Approximate values from a learned model for known or invented materials:

ML-r2SCAN+rVV10 with HSE06 band edges run on rubidium selenide (111) deposited on Ba3P2O8(0001) finished: valence offset (film less substrate) = 2.08 eV
ML-r2SCAN+rVV10 with HSE06 band edges run on lithium cyanamide (100) deposited on boron phosphide (110) finished: valence offset (film less substrate) = -1.65 eV
ML-r2SCAN+rVV10 with HSE06 band edges run on lead sulfide (100) deposited on tetragonal hafnium oxide (001), fit 2 finished: valence offset (film less substrate) = 3.81 eV
ML-r2SCAN+rVV10 with HSE06 band edges run on strontium hafnate (010) deposited on silver phosphate (100) finished: valence offset (film less substrate) = -0.46 eV
ML-r2SCAN+rVV10 with HSE06 band edges run on Bi2Se3O10(100) deposited on lutetium niobate (010) finished: valence offset (film less substrate) = -0.12 eV
ML-r2SCAN+rVV10 with HSE06 band edges run on cesium fluoride (110) deposited on aluminum phosphide (111)A, fit 2 finished: valence offset (film less substrate) = -4.36 eV
ML-r2SCAN+rVV10 with HSE06 band edges run on platinum(II) sulfide (001) deposited on rubidium hexachloroplatinate (100) finished: valence offset (film less substrate) = 1.41 eV
ML-r2SCAN+rVV10 with HSE06 band edges run on YCuS2(001) deposited on platinum(II) sulfide (110) finished: valence offset (film less substrate) = -0.60 eV